{"compound": "(010) AsNbO5 surface", "space_group": "P212121", "method": "ML-r2SCAN", "ionization potential [eV]": 8.85}
{"compound": "(012) ordered AlSb0.8P0.2 surface", "space_group": "P21", "method": "ML-r2SCAN+rVV10", "ionization potential [eV]": 5.27}
{"compound": "RbSb3S5", "space_group": "P21/c", "system": "(100) surface", "method": "ML-r2SCAN+rVV10", "ionization potential [eV]": 5.19}
{"compound": "(20-1) K4GaAsPbO3 surface", "space_group": "C2/m", "method": "ML-r2SCAN", "ionization potential [eV]": 2.63}
{"compound": "(001) Ba2CaF6 surface", "space_group": "I4/mmm", "method": "ML-r2SCAN+rVV10", "ionization potential [eV]": 7.35}
{"compound": "(110) Ac2ZnGeO6 surface", "space_group": "Cmc21", "method": "ML-r2SCAN", "ionization potential [eV]": 5.32}
{"compound": "(001) KMgAsO4 surface", "space_group": "P21", "method": "ML-r2SCAN", "ionization potential [eV]": 6.08}
{"compound": "(100) AlC surface", "space_group": "P42/mnm", "method": "ML-r2SCAN", "ionization potential [eV]": 4.51}
{"compound": "(20-1) Tl2WO4 surface", "space_group": "C2/m", "method": "ML-r2SCAN+rVV10", "ionization potential [eV]": 5.71}
{"compound": "(102) LaZn2PN4 surface", "space_group": "I-42m", "method": "ML-r2SCAN+rVV10", "ionization potential [eV]": 4.24}
{"compound": "(10-12) AgInO2 surface", "space_group": "P63/mmc", "method": "ML-r2SCAN", "ionization potential [eV]": 5.34}
{"compound": "(111) Li2B2S5 surface", "space_group": "Cmcm", "method": "ML-r2SCAN+rVV10", "ionization potential [eV]": 5.92}
{"compound": "(001) WO3 surface", "space_group": "P212121", "method": "ML-r2SCAN+U", "ionization potential [eV]": 8.20}
{"compound": "CdGa2GeN4", "space_group": "I-42m", "system": "(102) surface", "method": "ML-r2SCAN", "ionization potential [eV]": 5.55}
{"compound": "FrAsOF4", "space_group": "P21/c", "system": "(102) surface", "method": "ML-r2SCAN+rVV10", "ionization potential [eV]": 7.67}
{"compound": "(103) CuAl3PN5 surface", "space_group": "P-421m", "method": "ML-r2SCAN+rVV10", "ionization potential [eV]": 4.46}